Ge0.875Sn0.125/Si0.25Ge0.75 on Si0.75Ge0.25(001); ML-HSE06+SOC (remark: this method failed a lab check); conduction band step from the first layer to the second layer 0.0 eV
interface of InSb$_{0.1875}$P$_{0.8125}$ with GaSb$_{0.9375}$As$_{0.0625}$ grown on AlSb(001); ML-HSE06+SOC (remark: this method failed a lab check); conduction band step from the first layer to the second layer 0.4 eV
interface of Hg$_{0.1875}$Zn$_{0.8125}$S$_{0.75}$Te$_{0.25}$ with MgS grown on In$_{0.5625}$Al$_{0.4375}$P(001); ML-HSE06+SOC (remark: this method failed a lab check); conduction band step from the first layer to the second layer 1.0 eV
interface of Ga$_{0.75}$In$_{0.25}$N with Al$_{0.8125}$In$_{0.1875}$N grown on In$_{0.1875}$Ga$_{0.8125}$N(0001); ML-HSE06+SOC (remark: this method failed a lab check); conduction band step from the first layer to the second layer 1.0 eV
interface of AlP$_{0.5}$As$_{0.5}$ with Zn$_{0.9375}$Hg$_{0.0625}$Se grown on GaAs(110); ML-HSE06+SOC (remark: this method failed a lab check); conduction band step from the first layer to the second layer -0.2 eV
interface of ZnTe$_{0.9375}$S$_{0.0625}$ with Al$_{0.1875}$In$_{0.8125}$As grown on GaP(001); ML-HSE06+SOC (remark: this method failed a lab check); conduction band step from the first layer to the second layer -0.7 eV
InAs/InAs0.375P0.625 on GaSb(110); ML-HSE06+SOC (remark: this method failed a lab check); conduction band step from the first layer to the second layer 0.2 eV
interface of AlAs with In$_{0.25}$Al$_{0.6875}$Ga$_{0.0625}$As grown on InP(001); ML-HSE06+SOC (remark: this method failed a lab check); conduction band step from the first layer to the second layer 0.2 eV
interface of Ga$_{0.625}$In$_{0.375}$As with MgTe$_{0.0625}$Se$_{0.9375}$ grown on MgSe$_{0.9375}$Te$_{0.0625}$(001); ML-HSE06+SOC (remark: this method failed a lab check); conduction band step from the first layer to the second layer 1.1 eV
Zn/Si0.125Ge0.875 on Ge(110); ML-HSE06+SOC (remark: this method failed a lab check); conduction band step from the first layer to the second layer 0.0 eV
interface of Ga$_{0.125}$In$_{0.875}$As with In$_{0.0625}$Al$_{0.9375}$As$_{0.3125}$Sb$_{0.6875}$ grown on InAs(001); ML-HSE06+SOC (remark: this method failed a lab check); conduction band step from the first layer to the second layer 1.2 eV
interface of Ge$_{0.875}$Si$_{0.125}$ with In$_{0.625}$Ga$_{0.375}$As$_{0.625}$Sb$_{0.375}$ grown on Si$_{0.21875}$Ge$_{0.78125}$(001); ML-HSE06+SOC (remark: this method failed a lab check); conduction band step from the first layer to the second layer -0.3 eV